cubic BeRh2Se4 (space group No. 227) was studied in ML-r²SCAN (remark: without LO-TO splitting), where its highest Γ-point phonon frequency equals 428 cm-1.